{"formula": "Rb₂Na₂VBiS₆", "sg": "C2/c, no. 15", "xc": "ML-r²SCAN+rVV10", "effective mass of electrons [m_0]": 5.2}
{"formula": "FrTi₂TlF₁₂", "sg": "R3̄, no. 148", "xc": "ML-r²SCAN+U", "effective mass of electrons [m_0]": 6.1}
{"formula": "In₈AsP₇", "sg": "Pm, no. 6", "xc": "ML-r²SCAN+rVV10", "effective mass of electrons [m_0]": 0.078}
{"formula": "Cs₄Be₂MoI₅Br₆", "sg": "P2₁/m, no. 11", "xc": "ML-r²SCAN+rVV10", "effective mass of electrons [m_0]": 7.4}
{"formula": "Na₃GeTe₃", "sg": "C2/c, no. 15", "xc": "ML-r²SCAN+rVV10", "effective mass of electrons [m_0]": 0.54}
{"formula": "ScHf3N5", "sg": "P21/m", "xc": "ML-DFT (r2SCAN)", "effective mass of electrons [m_0]": 0.50}
{"formula": "Sr₂Y₂Mg₂TaNbO₁₂", "sg": "P2₁/c, no. 14", "xc": "ML-DFT (r2SCAN)", "effective mass of electrons [m_0]": 2.66}
{"formula": "NaCdGeAsP", "sg": "P1̄, no. 2", "xc": "ML-r²SCAN+rVV10", "effective mass of electrons [m_0]": 0.36}
{"formula": "Be2SnGeN4", "sg": "I-4", "xc": "ML-DFT (r2SCAN)", "effective mass of electrons [m_0]": 0.29}
{"formula": "NH4SbBr6", "sg": "C2/c", "xc": "ML-r²SCAN+rVV10", "effective mass of electrons [m_0]": 0.98}
{"formula": "Cu₂O(CrO₄)", "sg": "C2/m, no. 12", "xc": "ML-DFT (r2SCAN)", "effective mass of electrons [m_0]": 4.9}
{"formula": "NaLiCaMgP₂", "sg": "P3m1, no. 156", "xc": "ML-DFT (r2SCAN)", "effective mass of electrons [m_0]": 0.52}
{"formula": "Li₂Cu₄Ga₄S₉", "sg": "C2/m, no. 12", "xc": "ML-DFT (r2SCAN)", "effective mass of electrons [m_0]": 0.248}
{"formula": "Hg3BiSbSe2S4", "sg": "P-1", "xc": "ML-DFT (r2SCAN)", "effective mass of electrons [m_0]": 0.39}
{"formula": "Rb₂Ga₂O(PO₄)₂", "sg": "P1̄, no. 2", "xc": "ML-DFT (r2SCAN)", "effective mass of electrons [m_0]": 0.51}
{"formula": "Rb₄PdP₂S₈", "sg": "P1̄, no. 2", "xc": "ML-r²SCAN+rVV10", "effective mass of electrons [m_0]": 3.8}